Machine-learning estimates, not calculations

Calculations on Fe substituting Si and migrating via a Si vacancy [+1] in SiC (3C) with ML-HSE06 yield a migration barrier of 5.7 eV.